Estimates, from a fitted model

For each compound: ML-estimated thermal conductivity [W/(cm K)]; ML-estimated hardness H [GPa]; ML-estimated formation enthalpy [eV per atom]; ML-estimated Debye temperature [K]
Nd4S9Au2 0.0119 3.26 -1.6 252
Cu3NbS2.97Se1.03 0.0297 3.47 -0.68 282
Ho1.96Ni0.04O3 0.071 9.1 -3.9 397
Ba3ScPS7 0.0086 3.00 -1.9 254
K0.095Na0.855Au2S2 0.0134 1.07 -0.44 148
Sr0.2Zn0.8Te 0.0107 1.44 -0.8 200
I4KYb 0.0067 0.61 -1.6 106
Mg2Si0.18Ge0.82 0.0394 5.2 -0.34 493
As2S2.82Se0.18 0.0132 0.466 -0.18 203
Rb2Re2S5 0.0126 1.73 -0.9 161
Er2.91Dy0.09Mg0.5SiS7 0.0105 4.82 -1.9 304
monoclinic Sr4GdB3O10 [Cm] 0.0154 5.8 -3.3 408
Fe1.92Al0.08GeO5 0.061 7.8 -1.8 531
orthorhombic HgTe2 [Pnnm] 0.0088 0.80 -0.11 146
Zn0.986Te0.755Se0.0389Sb0.2202 0.0405 1.72 -0.50 235
Dy2Yb2Lu2Ge6O21 0.0352 9.5 -2.9 422
TiCd2Ag4Se6 0.00354 1.36 -0.51 160
Y2Si2S7 0.0190 3.14 -1.5 316
Cs3InF6 0.0090 1.31 -3.0 184
SrHfBr6 0.0063 0.79 -2.0 132
tetragonal GeSe3 [P-42_1m] 0.0181 0.88 -0.24 171
B4Si3O12 0.079 10.8 -2.9 629
AlGeSe3 0.0208 2.51 -0.69 218
orthorhombic Y3AlO6 [Cmc2_1] 0.0449 10.0 -3.8 532